Machine-learning estimates, not calculations

| Compound | Space group | Case | Method | Remark | Result |
|---|---|---|---|---|---|
| AlN | - | pair made of As substituting for N and Si substituting for Al | estimated hybrid DFT (HSE06) | shallow levels aren't counted | transition level below conduction band (+3/+2) 5.53 eV |
| 2H-WSe2 | P63/mmc, no. 194 | pair made of Mn substituting for W and Ti substituting for W | surrogate hybrid DFT (HSE06) | shallow levels aren't counted | transition level below conduction band (-1/-2) 0.08 eV |
| rhombohedral LaAlO3 | R-3c | As on Al's site next to Si on La's site | ML-hybrid DFT (HSE06) | shallow levels aren't counted | transition level below conduction band (-1/-3) 0.55 eV |
| Si2N2O | Cmc21, no. 36 | pair made of an O-on-N antisite defect and a N self-interstitial | ML-hybrid DFT (HSE06) | shallow levels aren't counted | transition level below conduction band (0/-1) 2.86 eV |
| HfSiO4 | I41/amd, no. 141 | pair made of Be substituting for Si and Be substituting for Si | ML-hybrid DFT (HSE06) | shallow levels aren't counted | transition level below conduction band (+1/0) 6.82 eV |
| m-HfO2 | - | pair made of S substituting for O and Ni at an interstitial site | estimated hybrid DFT (HSE06) | shallow levels aren't counted | transition level below conduction band (+1/0) 2.5 eV |
| monoclinic ZrO2 | - | pair made of Ca substituting for Zr and an O-on-Zr antisite defect | ML-predicted hybrid DFT (HSE06) | shallow levels aren't counted | transition level below conduction band (-1/-2) 3.33 eV |
| 2H-MoS2 | P63/mmc | B on Mo's site next to I on S's site | surrogate hybrid DFT (HSE06) | shallow levels aren't counted | transition level below conduction band (0/-1) 1.16 eV |
| AlAs | - | pair made of B substituting for Al and an As vacancy | estimated hybrid DFT (HSE06) | shallow levels aren't counted | transition level below conduction band (+1/0) 0.68 eV |
| zinc-blende SiC | - | pair made of B substituting for Si and N substituting for Si | ML-hybrid DFT (HSE06) | shallow levels aren't counted | transition level below conduction band (+1/0) 2.07 eV |
| HfZrO4 | Pc, no. 7 | pair made of Ba substituting for Zr and an O vacancy, alloy in an ordered configuration | surrogate hybrid DFT (HSE06) | shallow levels aren't counted | transition level below conduction band (0/-1) 1.26 eV |